Properties of RbSm(WO4)2
ML-estimated room-temperature thermal conductivity: 13.4 W m⁻¹ K⁻¹
Properties of BaTlIO
ML-estimated band gap: 2.87 electron-volts
Properties of CsIn0.75Ga0.25Sn2Se6
ML-estimated band gap: 1.81 electron-volts
Properties of YCoSb
ML-estimated room-temperature thermal conductivity: 1.55 W m⁻¹ K⁻¹